Machine-learning estimates, not calculations

baddeleyite (ZrO2), vanadium in an interstitial position adjacent to tungsten incorporated on the zirconium sublattice by ML-HSE06 => association energy (positive = bound) for (W_{Zr}–vanadium_{i})^+ from W_{Zr}^0 + vanadium_{i}^+ 0.7 eV